Surrogate-model predictions

crystal	theory	work of separation [J/m²]
Sr3SnO(110)/AlTi4N3(0001) junction	ML-r²SCAN+rVV10	1.28